Surrogate-model predictions:

With ML-r2SCAN+rVV10, we obtain for Li4Mg2ZnCl10 in P-4 a bulk modulus of 23.1 GPa. Calculations on titanium dioxide (100) (P42/mnm) on beryllium sulfide (100) with ML-r2SCAN+rVV10 with HSE06 band edges yield a valence offset (film less substrate) of -1.96 eV.